HfTiP2 (P-3m1); ML-r2SCAN; product of resistivity and electron mean free path along the least favourable axis 32.1 ×10⁻¹⁶ Ω m²
RhZn3Mg3 (Cmcm, orthorhombic); ML-r2SCAN; product of resistivity and electron mean free path along the least favourable axis 21.3 ×10⁻¹⁶ Ω m²
W6Co3Er2 (Cmmm, orthorhombic); ML-r2SCAN; product of resistivity and electron mean free path along the least favourable axis 28.8 ×10⁻¹⁶ Ω m²
Co8Al (I4/mmm); ML-r2SCAN; product of resistivity and electron mean free path along the least favourable axis 10.7 ×10⁻¹⁶ Ω m²
Ni8PTe3O3 (R-3m, rhombohedral); ML-r2SCAN; product of resistivity and electron mean free path along the least favourable axis 51 ×10⁻¹⁶ Ω m²
Ir7Ni7In14ZrBa7 (Pmmn, orthorhombic); ML-r2SCAN; product of resistivity and electron mean free path along the least favourable axis 54 ×10⁻¹⁶ Ω m²
Co2Ru2U (I4/mmm, tetragonal); ML-r2SCAN; product of resistivity and electron mean free path along the least favourable axis 18.0 ×10⁻¹⁶ Ω m²
Ni2MgSc2 (P4/mbm, tetragonal); ML-r2SCAN; product of resistivity and electron mean free path along the least favourable axis 14.6 ×10⁻¹⁶ Ω m²
InLa2 (Cmcm, orthorhombic); ML-r2SCAN; product of resistivity and electron mean free path along the least favourable axis 22.6 ×10⁻¹⁶ Ω m²
Co3Hf3S8 (R-3m, rhombohedral); ML-r2SCAN; product of resistivity and electron mean free path along the least favourable axis 119 ×10⁻¹⁶ Ω m²
Fe3BAs (Cmcm); ML-r2SCAN; product of resistivity and electron mean free path along the least favourable axis 31.1 ×10⁻¹⁶ Ω m²
ZnCuIrMg (Pmmm, orthorhombic); ML-r2SCAN; product of resistivity and electron mean free path along the least favourable axis 16.6 ×10⁻¹⁶ Ω m²
Ga3Ir2CuZr3 (P-62m, hexagonal); ML-r2SCAN; product of resistivity and electron mean free path along the least favourable axis 160 ×10⁻¹⁶ Ω m²
La6SiAs2Se3 (C2/m, monoclinic); ML-r2SCAN+rVV10; product of resistivity and electron mean free path along the least favourable axis 28.2 ×10⁻¹⁶ Ω m²
TiMn2Se4 (Imma, orthorhombic); ML-r2SCAN; product of resistivity and electron mean free path along the least favourable axis 122 ×10⁻¹⁶ Ω m²
Al4AuZn3La2 (R3m, rhombohedral); ML-r2SCAN; product of resistivity and electron mean free path along the least favourable axis 21.5 ×10⁻¹⁶ Ω m²
U2ZnBa8 (C2/m, monoclinic); ML-r2SCAN+rVV10; product of resistivity and electron mean free path along the least favourable axis 101 ×10⁻¹⁶ Ω m²
Mo3Ni4Zn7Ti3 (R-3m, rhombohedral); ML-r2SCAN; product of resistivity and electron mean free path along the least favourable axis 30.6 ×10⁻¹⁶ Ω m²
GaPt4La2Sb3 (P-4m2, tetragonal); ML-r2SCAN; product of resistivity and electron mean free path along the least favourable axis 29.7 ×10⁻¹⁶ Ω m²
ZnPt2Fe (Pmmm, orthorhombic); ML-r2SCAN; product of resistivity and electron mean free path along the least favourable axis 14.5 ×10⁻¹⁶ Ω m²
In5VTi6 (Cmmm, orthorhombic); ML-r2SCAN; product of resistivity and electron mean free path along the least favourable axis 51 ×10⁻¹⁶ Ω m²
SrAg6Ir2Pd8 (P4mm); ML-r2SCAN; product of resistivity and electron mean free path along the least favourable axis 31.6 ×10⁻¹⁶ Ω m²
BeMn6Se2 (P-62m, hexagonal); ML-r2SCAN; product of resistivity and electron mean free path along the least favourable axis 41.2 ×10⁻¹⁶ Ω m²
HfTi2Te6 (C2/m); ML-r2SCAN+rVV10; product of resistivity and electron mean free path along the least favourable axis 153 ×10⁻¹⁶ Ω m²
AgPd3Y2Ge4 (P-4m2, tetragonal); ML-r2SCAN; product of resistivity and electron mean free path along the least favourable axis 16.6 ×10⁻¹⁶ Ω m²
Sc3C (R-3c, rhombohedral); ML-r2SCAN; product of resistivity and electron mean free path along the least favourable axis 43.5 ×10⁻¹⁶ Ω m²
WAu3Pt12 (P4/mmm); ML-r2SCAN; product of resistivity and electron mean free path along the least favourable axis 20.0 ×10⁻¹⁶ Ω m²
Ni4Ga3Al21Sc2 (Immm, orthorhombic); ML-r2SCAN; product of resistivity and electron mean free path along the least favourable axis 27.1 ×10⁻¹⁶ Ω m²
Ru2SrB2 (Fddd, orthorhombic); ML-r2SCAN; product of resistivity and electron mean free path along the least favourable axis 45.0 ×10⁻¹⁶ Ω m²
Sr3Pd3Zn (C2/m); ML-r2SCAN; product of resistivity and electron mean free path along the least favourable axis 38.6 ×10⁻¹⁶ Ω m²
Rh6Ni2V (C2/m, monoclinic); ML-r2SCAN; product of resistivity and electron mean free path along the least favourable axis 10.7 ×10⁻¹⁶ Ω m²
Y4GeSi3 (I4/mmm); ML-r2SCAN; product of resistivity and electron mean free path along the least favourable axis 32.0 ×10⁻¹⁶ Ω m²